To the reader: each result here is what a machine-learned model estimates the named functional would give, not a calculation or measurement. Some random noise has been added.

The pair binding energy for neutral defects (positive means attraction) that ML-HSE06 assigns to As on Hf's site next to interstitial W in HfO2 (Pca21) is 3.5 eV.
Applied to substitutional boron on the Si site placed at the YGe-on-silicon(110) interface (remark: an idealized interface), ML-r2SCAN gives the segregation energy (negative when the best interface site is more stable than a site inside the semiconductor) as -1.4 eV.
The binding energy (positive if they attract) (between neutral defects) that ML-HSE06 assigns to Bi on Ge's site next to interstitial Pt in zinc-blende SiGe (F-43m, an ordered alloy) is 0.2 eV.
For an iron–ruthenium defect pair (Fe_i–Ru_i) in zinc-blende SiGe (ordered mixed crystal), the binding energy (positive if they attract) (between neutral defects) at the ML-HSE06 level of theory is 0.50 eV.
With ML-r2SCAN, the dopant segregation energy (positive if the dopant prefers the semiconductor interior to every interface site) for boron substituting for Ge at the boundary between germanium(100) and a film of LaIr2 (relaxed from COD 2310884) (remark: an idealized interface) is about -0.9 eV.
Here the interface segregation energy (referenced to the dopant inside the semiconductor, negative if the best interface site attracts it) for the Be_Si substitutional defect in the interfacial region of Mo3Ge/silicon(111) (remark: an idealized interface) is given by ML-r2SCAN as about -2.0 eV.
Estimated trap binding energy (last interstitial only, all species neutral, positive if trapped) for one ruthenium atom in an interstitial position attached to a complex of one vacancy and three C on adjoining lattice sites in diamond-cubic Ge (ML-HSE06): 3.82 eV.
Using ML-r2SCAN, we find that the interface segregation energy (lowest-energy interface site minus semiconductor bulk site) for one sulfur atom in place of a host Si atom sitting between the diyttrium carbide (relaxed from COD 1531888) film and the silicon(100) surface (remark: an idealized interface) is about -4.5 eV.
The ML-HSE06 functional places the pairing energy (> 0 is attractive) for neutral defects for a Na_Hf-Sc_i pair in hafnium silicate (I4_1/amd) at 10.7 eV.
The entry for interstitial titanium at the boundary between silicon(100) and a film of tin (remark: an idealized interface) records the ML-r2SCAN interfacial segregation energy as -0.7 eV.
Property: segregation energy (energy change on moving the dopant from inside the semiconductor to its most stable interface site); system: sulfur on the Si sublattice sitting between the palladium film and the silicon(100) surface (remark: an idealized interface); ML-r2SCAN value: about -2.4 eV.
Note that the ML-HSE06 total vacancy-dopant binding energy for the B3PV complex in Si (remark: all defects neutral) is 3.8 eV.
As for an interstitial oxygen atom at the interface that silicon(100) forms with ScZn (relaxed from COD 1527719) (remark: an idealized interface), the solute segregation energy (energy with the dopant at its preferred interface site less that with it in the semiconductor) with ML-r2SCAN comes out at -1.4 eV.
Result for a single iron interstitial at the interface between YCu5 and silicon(110) (remark: an idealized interface), ML-r2SCAN level, interface segregation energy: about -2.3 eV.
This section concerns an overlayer of tantalum(110) on scandium oxide (110) with oxygen at a dose of 7.3e14 cm^-2 at the buried interface (remark: this method failed a lab check: a work of adhesion's change between two substrates), whose interfacial work of separation in ML-r2SCAN+rVV10 is 1.3 J m-2.
For a substitutional selenium atom in the interfacial region of copper (fcc)/silicon(100) (remark: an idealized interface), the interfacial dopant segregation energy expected from ML-r2SCAN is -1.46 eV.
Next is a complex of an Al interstitial and Pt at a substitutional site in diamond cubic silicon (Fd-3m), where ML-HSE06 puts the E_bind (positive = bound) for neutral defects at 2.6 eV.
